Rough figures, taken from calculations and perturbed at random.

Applied to a film of rhombohedral ZnGeO₃(0001) on tetragonal BaSe₃(100), approximate r2SCAN+rVV10 with HSE06 band edges gives the CBO (ZnGeO₃ relative to BaSe₃) as 1.08 eV.
This section concerns I-42d CuBSe2(110) on R-3c Ba3W2O9(01-12), whose CBO (CuBSe₂ relative to Ba₃W₂O₉) in approximate r2SCAN+rVV10 with HSE06 band edges is about 1.22 eV.
The CBO (Ga₂O₃ relative to AlInAs₂) obtained with approximate r2SCAN+rVV10 with HSE06 band edges for a film of monoclinic Ga₂O₃(100) on tetragonal AlInAs₂(001) [zincblende (100)] is about -0.3 eV.
The approximate r2SCAN+rVV10 with HSE06 band edges CBO (GeSe relative to AlNbO₄) for a film of orthorhombic GeSe(001) on monoclinic AlNbO₄(20-1) is -1.61 eV.
The approximate r2SCAN+rVV10 with HSE06 band edges functional places the CBO (HfO₂ relative to HfS₃) for a film of ferroelectric orthorhombic HfO₂(110) on monoclinic HfS₃(001) at about 4.3 eV.
The approximate r2SCAN+rVV10 with HSE06 band edges value of the CBO (BN relative to Se) for a film of hexagonal BN(0001) on trigonal Se(10-10) is about 2.08 eV.
Estimated CBO (Y₂Si₂O₇ relative to InSbS₃) for a film of monoclinic Y₂Si₂O₇(110) on orthorhombic InSbS₃(001) (approximate r2SCAN+rVV10 with HSE06 band edges): 3.1 eV.
For reference, the approximate r2SCAN+rVV10 with HSE06 band edges CBO (CaS relative to SmSI) for a film of cubic CaS(100) on rhombohedral SmSI(0001) (remark: 4f levels left out) is 1.19 eV.
With approximate r2SCAN+rVV10 with HSE06 band edges, the CBO (ZrO₂ relative to GaSe) for a film of tetragonal ZrO₂(101) on ε-GaSe(0001) is 2.3 eV.
